At the ML-r²SCAN+rVV10 with HSE06 band edges level, an As-on-O antisite (AsO) in Ca₄SbAsO in I4mm (remark: further charges may be stable) shows a (+1/0) CTL above the VBM of 0.74 eV.